Estimates for ideal, clean interfaces

Q: What does ML-estimated r2SCAN+rVV10 give for P63/mmc VP(10-10) on Pm-3m VTc(111)?
A: The work of interfacial separation is 4.22 J m⁻².

Q: What does ML-estimated r2SCAN+rVV10 give for a tetragonal V3B2 (110)/orthorhombic NiFe2O4 (100) [spinel (110)] junction (remark: this method failed a lab check: work of separation)?
A: The work of interfacial separation is 3.83 J m⁻².

Q: What does ML-estimated r2SCAN+rVV10 give for a cubic Ni3Ge (100)/cubic LuPd (110) junction?
A: The work of interfacial separation is 4.17 J m⁻².

Q: What does ML-estimated r2SCAN+rVV10 give for a trigonal Hf2N2S (01-11)/rhombohedral KErTe2 (10-11) junction?
A: The work of interfacial separation is 0.39 J m⁻².